Values estimated by a neural network:

amorphous 41.5La$_{2}$O$_{3}$-28Sc$_{2}$O$_{3}$-18.6TiO$_{2}$-11.9ZrO$_{2}$ (mol%); ML-r2SCAN with HSE06's shift (remark: a learned potential made the glass; this method failed a lab check); estimated Tauc bandgap E$_{g}$: 4.74 eV
As$_{3}$SbSe$_{6}$ (P2$_{1}$/m), Te$_\text{As}$; ML-r2SCAN+rVV10 with HSE06 band edges (remark: further charges may be stable); (0/1-) thermodynamic transition level above the valence band edge: 0.66 eV
Ga$_{4}$Sb$_{2}$SnTe (I$\bar{4}$); ML-r2SCAN meta-GGA; static relative permittivity: 18.0
KCl(001) (rock salt type)–In(101) interface; ML-r2SCAN+rVV10 (remark: this method failed a lab check); ideal work of separation: 0.25 J/m^2
Sr-terminated SrMoO$_{3}$(001) (cubic perovskite type)–Ir(001) interface; ML-r2SCAN+rVV10 (remark: this method failed a lab check); ideal work of separation: 2.02 J/m^2
Ga$_{2}$Sc(001) surface (I4$_{1}$/amd); ML-r2SCAN meta-GGA; surface energy σ: 1.15 J/m^2
C$_{6}$H$_{8}$N$_{4}$S(112) surface (C2/c), from the bulk band edges; ML-HSE06 hybrid DFT; ionization potential: 6.17 eV
Ag$_{2}$S$_{2}$Te$_{2}$ZnZr(100) surface (C2); ML-r2SCAN+rVV10; ionization potential: 5.31 eV
AuS$_{4}$Sb (P$\bar{1}$), N$_\text{S}$; ML-HSE06 hybrid DFT (remark: further charges may be stable); (0/1-) thermodynamic transition level above the valence band edge: 0.76 eV
Al$_{4}$Be$_{8}$Mg$_{3}$N$_{12}$Zr (Cm); ML-r2SCAN meta-GGA; static relative permittivity: 15.7
Ta$_{2}$B(101) [I4/mcm] with a ZrW$_{2}$(110) [Fd$\bar{3}$m] overlayer; ML-r2SCAN+rVV10 (remark: this method failed a lab check); ideal work of separation: 5.57 J/m^2
Ta$_{2}$Co deposited on CdSe(000$\bar{1}$); ML-r2SCAN with HSE06 band edges (remark: this method failed a lab check); barrier height Φ$_{Bn}$: 0.19 eV
Ir host with C solute at T = 800 K; ML-r2SCAN meta-GGA; GB segregation free energy: -1.17 eV
TiFeIn5 (P4/mmm), (100) surface; an ML model of the study of adsorption in HSE06+D4 (starting from r2SCAN's structures); energy of adsorption of CH$_{3}$ from the D4-corrected HSE06 hybrid functional: 0.45 eV
Fr5I4Cl (Immm); ML-r2SCAN+rVV10; formation energy: -1.79 eV/atom
BiNiO$_{8}$Sc$_{3}$ (P$\bar{1}$); ML-HSE06 hybrid DFT; optical permittivity ε$_{opt}$: 4.58